Crystal & Space group & System & Functional & Remark & Result \\
\hline
Si(111) contacted by Y₅Ge₃, with interfacial Pd & - & - & ML-r2SCAN with HSE06 band edges & this method failed a lab check & n-type SBH 0.3 eV \\
Ca3TlBiSe8 & Aea2 & (113) surface & ML-r²SCAN & - & ionization energy 5.0 eV \\